Surrogate-model predictions

When one Be atom in place of a host Hf atom and a single Be atom replacing Hf on neighbouring sites in baddeleyite-type HfO2 is calculated with ML-predicted HSE06 (remark: shallow levels aren't counted), the ε(+1/0) above the valence band maximum is 0.46 eV.